Within ML-r2SCAN+rVV10, non-crystalline 31.5La2O3·22.3Ta2O5·27.7MgO·18.5HfO2 (remark: a learned potential made the glass) is found to have a density of 6.97 g/cm³.
non-crystalline Hf83Sb3Se14 was studied in ML-r2SCAN+rVV10 (remark: a learned potential made the glass), where its density equals 12.86 g/cm³.
amorphous Zr35S42Ag23 was studied in ML-r2SCAN+rVV10 (remark: a learned potential made the glass), where its density equals 6.18 g/cm³.
non-crystalline 59.2SiO2·25.4B2O3·15.5P2O5 was studied in ML-r2SCAN+rVV10 (remark: a learned potential made the glass), where its density equals 2.18 g/cm³.
Within ML-r2SCAN+rVV10, non-crystalline 57Nb2O5·43B2O3 (remark: a learned potential made the glass) is found to have a density of 3.46 g/cm³.
a-Mo57Ta43 was studied in ML-DFT-r2SCAN (remark: a learned potential made the glass), where its density equals 12.93 g/cm³.
non-crystalline 53.8In2O3·32.3SiO2·13.8SnO2 was studied in ML-r2SCAN+rVV10 (remark: a learned potential made the glass), where its density equals 5.95 g/cm³.
Within ML-r2SCAN+rVV10, non-crystalline 84.4HfO2·12.1Lu2O3·3.5La2O3 (remark: a learned potential made the glass) is found to have a density of 9.21 g/cm³.